Surrogate-model predictions

With surrogate HSE, we obtain for Al-site C neighboring O-site P in θ-Al2O3 a binding energy for neutral pair from neutral constituents (energy cost of separating the pair) of 4.79 eV.

Calculations on a substitutional O atom neighboring a K interstitial in cubic diamond (C) with surrogate HSE yield a binding energy for neutral pair from neutral constituents (energy cost of separating the pair) of 4.63 eV.